Estimates for ideal, clean interfaces

Pnma Sb2S3(100) on F-43m GaP(100) by ML-r2SCAN+rVV10 => ideal work of separation 0.47 J/m^2
body-centered tetragonal In(001) on a hexagonal Re(0001) substrate by ML-r2SCAN+rVV10 => ideal work of separation 2.71 J/m^2
In(101) bonded to Sr-terminated orthorhombic perovskite-structured SrZrO3(101) by ML-r2SCAN+rVV10 (remark: this method failed a lab check: a work of adhesion's change between two substrates) => ideal work of separation 0.72 J/m^2
cubic DyH2(111) on a cubic HfN(100) substrate by ML-r2SCAN+rVV10 => ideal work of separation 1.79 J/m^2
trigonal Nd2O2Se(0001) on a cubic SrTe(100) substrate by ML-r2SCAN+rVV10 => ideal work of separation 0.45 J/m^2
Pm-3m ScPt(110) on Pm-3m TaIr3(100) by ML-r2SCAN+rVV10 => ideal work of separation 4.21 J/m^2
cubic Fe(110) on a delafossite PtCoO2(0001) substrate by ML-r2SCAN+rVV10 => ideal work of separation 5.98 J/m^2
Mo(110) on TiB(101) (FeB structure) by ML-r2SCAN+rVV10 (remark: this method has passed no lab check, and failed one on pairs that react) => ideal work of separation 4.3 J/m^2